Machine-learning estimates, not calculations

ML-predicted HSE predicts that migration of the Cr interstitial in rock-salt MgO in No. 225 (charge state +2) has a migration barrier of 0.71 eV.